ML-r²SCAN predicts that Ba2InNiSb3Pd3 (space group No. 115) has an interband contribution to ε2 at 1.25 eV of 17.9.

ML-r²SCAN gives InMn13 (space group No. 150) an interband contribution to ε2 at 1.5 eV of 21.3.